Formula  Symmetry  Functional  Formation energy [eV per atom]
monoclinic SnGaCu$_3$  C2/m  ML-r2SCAN+rVV10  0.01